Surrogate-model predictions

Within ML-HSE06, the Mg_Ga-V_Ga complex in hexagonal GaN is found to have a pair binding energy at total charge -2 of -0.31 eV.

Within ML-predicted HSE06, Ba on Hf's site next to Be on Hf's site in monoclinic HfO2 is found to have a binding energy (positive if they attract) (between neutral defects) of 2.59 eV.

A nearest-neighbor pair of a Co_i interstitial and C in place of one Si atom in Si-I was studied in surrogate HSE06, where its reaction energy gain for C_Si(0) + Co_i(0) → C_Si–Co_i(0) equals 0.08 eV.

The Li interstitial as a nearest neighbour of an interstitial F atom in Ge-I was studied in ML-estimated HSE06, where its complex binding energy with E_F at the valence band's top equals 0.31 eV.

Within ML-estimated HSE06, a nearest-neighbor pair of an extra, interstitial Li atom and Nb at a C site in 4H-SiC [P63mc] is found to have a binding energy in the neutral charge state of 1.55 eV.

Within ML-estimated HSE06, a Mn atom at an interstitial site paired with a Mn atom at an interstitial site in α-Al2O3 is found to have a pair binding energy (Mn_i(+3) + Mn_i(+3) → Mn_i–Mn_i(+6)) of -2.19 eV.

The Be_Ga-Nb_Ga pair in zinc-blende GaAs [F-43m] was studied in surrogate HSE06, where its binding energy with the Fermi level at mid-gap equals 0.3 eV.

The Al_Sc-S_O pair in cubic Sc2O3 [Ia-3] was studied in ML-HSE06, where its binding energy in the neutral charge state equals 0.96 eV.

Within surrogate HSE06, a nearest-neighbor pair of a Mn_i interstitial and yttrium replacing a zirconium atom in monoclinic ZrO2 is found to have a binding energy (positive if they attract) (Y_Zr(-1) + Mn_i(+4) → Y_Zr–Mn_i(+3)) of 1.05 eV.

Within surrogate HSE06, B on the In sublattice in the first coordination shell of one Mn atom in place of a host In atom in bixbyite In2O3 is found to have a stabilization energy of the pair in B_In(+1) + Mn_In(+1) → B_In–Mn_In(+2) of 0.35 eV.

Within ML-predicted HSE06, Be on the C sublattice next to the Mn interstitial in diamond is found to have a binding energy for all-neutral constituents of 7.68 eV.